# Properties predicted by machine learning for known or invented materials (not first-principles results)

We ran ML-r2SCAN on rhombohedral V14TaCa7Na5O47 (No. 146) and found that its largest ωLO among the polar modes is 1017 1/cm. We ran ML-r2SCAN on triclinic Ag4Ni6Nb6Se2O29 (No. 2) and found that its largest ωLO among the polar modes is 893 1/cm. When orthorhombic CuLaBaTeS2 (No. 63) is calculated with ML-r2SCAN+rVV10 and r2SCAN, the largest ωLO among the polar modes is 284 1/cm. We ran ML-r2SCAN and r2SCAN+rVV10 on monoclinic AgYBaTe3 (No. 12) and found that its largest ωLO among the polar modes is 184 1/cm. We ran ML-r2SCAN and PBEsol+U on rhombohedral BiYbBa2O6 (No. 148) and found that its largest ωLO among the polar modes is 636 1/cm. When monoclinic Mo2Sc3Cl9 (No. 11) is calculated with ML-r2SCAN+U+rVV10 and HSE06, the largest ωLO among the polar modes is 364 1/cm. We ran ML-r2SCAN+rVV10 and HSE06 on trigonal Al2EuTe4 (No. 156) and found that its largest ωLO among the polar modes is 367 1/cm. We ran ML-r2SCAN+rVV10 and PBEsol+U on monoclinic CoO2W2N2 (No. 12) and found that its largest ωLO among the polar modes is 796 1/cm.